Q: What does ML-r²SCAN give for the Zr₃Ga–a-ZrO₂ interface (remark: a learned potential made the glass; this method failed a lab check)?
A: The effective work function is 3.7 eV.

Q: What does ML-r²SCAN give for the ScMg–a-ZrO₂ interface (remark: a learned potential made the glass; this method failed a lab check)?
A: The effective work function is 3.6 eV.

Q: What does ML-r²SCAN give for the NbTi–a-ZrO₂ interface, with 7 interfacial O atoms per nm² (remark: a learned potential made the glass; this method failed a lab check)?
A: The effective work function is 3.8 eV.

Task: estimate the ML-r²SCAN result for the CaCd–a-Al₂O₃ interface, with 7 interfacial O atoms per nm² (remark: a learned potential made the glass; this method failed a lab check).
Answer: effective work function 3.7 eV

Q: What does ML-r²SCAN give for the crystalline RuTa–a-HfSiO₄ interface (remark: a learned potential made the glass; this method failed a lab check)?
A: The effective work function is 4.4 eV.

Task: estimate the ML-r²SCAN result for the W₃Nb–a-ZrO₂ interface (remark: a learned potential made the glass; this method failed a lab check).
Answer: effective work function 4.0 eV

Task: estimate the ML-r²SCAN result for the Ca₃Nb–a-ZrO₂ interface, with 7 interfacial O atoms per nm² (remark: a learned potential made the glass; this method failed a lab check).
Answer: effective work function 3.5 eV

Q: What does ML-r²SCAN give for crystalline Ru3Rh on amorphous HfO2 with 7 O/nm² between them (remark: a learned potential made the glass; this method failed a lab check)?
A: The effective work function is 5.7 eV.

Q: What does ML-r²SCAN give for Ba3Zr on amorphous HfO2 with 4.5 O/nm² between them (remark: a learned potential made the glass; this method failed a lab check)?
A: The effective work function is 3.2 eV.

Task: estimate the ML-r²SCAN result for the Sn₃Rh–a-HfO₂ interface, with 2 interfacial O atoms per nm² (remark: a learned potential made the glass; this method failed a lab check).
Answer: effective work function 4.6 eV

Task: estimate the ML-r²SCAN result for the Ta₃Pd–a-ZrO₂ interface (remark: a learned potential made the glass; this method failed a lab check).
Answer: effective work function 4.0 eV

Task: estimate the ML-r²SCAN result for the AuMo–a-SiO₂ interface (remark: a learned potential made the glass; this method failed a lab check).
Answer: effective work function 4.4 eV

Task: estimate the ML-r²SCAN result for the crystalline Hf–a-HfSiO₄ interface (remark: a learned potential made the glass; this method failed a lab check).
Answer: effective work function 3.9 eV

Q: What does ML-r²SCAN give for the largely disordered AlMg–a-Al₂O₃ interface (remark: a learned potential made the glass; this method failed a lab check)?
A: The effective work function is 3.4 eV.

Q: What does ML-r²SCAN give for the Os₃Y–a-ZrO₂ interface, with 7 interfacial O atoms per nm² (remark: a learned potential made the glass; this method failed a lab check)?
A: The effective work function is 4.0 eV.

Task: estimate the ML-r²SCAN result for largely disordered IrTi on amorphous Al2O3 with 7 O/nm² between them (remark: a learned potential made the glass; this method failed a lab check).
Answer: effective work function 4.7 eV

Task: estimate the ML-r²SCAN result for the crystalline IrCu–a-HfSiO₄ interface (remark: a learned potential made the glass; this method failed a lab check).
Answer: effective work function 5.1 eV

Task: estimate the ML-r²SCAN result for crystalline TaC on amorphous Al2O3 with 7 O/nm² between them (remark: a learned potential made the glass; this method failed a lab check).
Answer: effective work function 4.4 eV

Task: estimate the ML-r²SCAN result for Ti3Au on amorphous ZrO2 (remark: a learned potential made the glass; this method failed a lab check).
Answer: effective work function 3.8 eV

Task: estimate the ML-r²SCAN result for the crystalline HfWC₂–a-HfO₂ interface, with 4.5 interfacial O atoms per nm² (remark: a learned potential made the glass; this method failed a lab check).
Answer: effective work function 3.9 eV

Task: estimate the ML-r²SCAN result for the VSi–a-ZrO₂ interface (remark: a learned potential made the glass; this method failed a lab check).
Answer: effective work function 4.1 eV

Q: What does ML-r²SCAN give for the largely disordered Pt₃Ni–a-ZrO₂ interface (remark: a learned potential made the glass; this method failed a lab check)?
A: The effective work function is 5.0 eV.

Q: What does ML-r²SCAN give for the AlBe–a-HfO₂ interface (remark: a learned potential made the glass; this method failed a lab check)?
A: The effective work function is 3.5 eV.

Task: estimate the ML-r²SCAN result for the Pb₃Ru–a-Al₂O₃ interface, with 4.5 interfacial O atoms per nm² (remark: a learned potential made the glass; this method failed a lab check).
Answer: effective work function 4.7 eV